{"compound": "ZrSiO4(100) (I41/amd) on a CaAl4O7(100) (C2/c) substrate", "method": "ML-r2SCAN+rVV10", "remark": "this method failed a lab check", "work of separation (WoS) [J m⁻²]": 1.25}
{"compound": "TiAl(101) (P4/mmm) on a Si(110) (Fd-3m) substrate, fit 2", "method": "ML-r2SCAN+rVV10", "remark": "this method failed a lab check", "work of separation (WoS) [J m⁻²]": 3.01}
{"compound": "Ba4Ta2O9(0001) (P63/m) on a Cu15Si4(110) (I-43d) substrate", "method": "ML-r2SCAN+rVV10", "remark": "this method failed a lab check", "work of separation (WoS) [J m⁻²]": 1.14}
{"compound": "Ba2CaWO6(001) (I4/m) on a PbTe(100) (Fm-3m) substrate, fit 2", "method": "ML-r2SCAN+rVV10", "remark": "this method failed a lab check", "work of separation (WoS) [J m⁻²]": 0.72}
{"compound": "I4/mmm BaO2(110) on Fm-3m LaS(100)", "method": "ML-r2SCAN+rVV10", "remark": "this method failed a lab check", "work of separation (WoS) [J m⁻²]": 2.14}
{"compound": "P63/mmc Cr2AlC(0001) on P6/mmm ThNi2(10-11)", "method": "ML-r2SCAN+rVV10", "remark": "this method failed a lab check", "work of separation (WoS) [J m⁻²]": 3.86}
{"compound": "Zr2N2S(10-10) (P63/mmc) on a PtGe(101) (Pnma) substrate", "method": "ML-r2SCAN+rVV10", "remark": "this method failed a lab check", "work of separation (WoS) [J m⁻²]": 1.38}
{"compound": "CdS(110) (F-43m) on a Ho2O2Se(01-11) (P-3m1) substrate", "method": "ML-r2SCAN+rVV10", "remark": "this method failed a lab check", "work of separation (WoS) [J m⁻²]": 0.57}